Within ML-r2SCAN meta-GGA, FrCoRuSn in F-43m, cubic is found to have an interband ε2 (0.75 eV) of 20.8.

Sc8CuRh7 in Pm-3m, cubic was studied in ML-r2SCAN meta-GGA, where its interband ε2 (0.75 eV) equals 58.

Zr3Al2InMo3 in Cm, monoclinic was studied in ML-r2SCAN meta-GGA, where its interband ε2 (0.75 eV) equals 44.9.

Within ML-r2SCAN meta-GGA, FeMg4CuAl2 in P4/mmm is found to have an interband ε2 (0.75 eV) of 41.4.